# ML estimates for materials that may not exist (not calculations)

With ML-hybrid DFT (HSE06), we obtain for Zr2Ni2InP [Pc] a predicted Eg^SOC of 0.08 eV.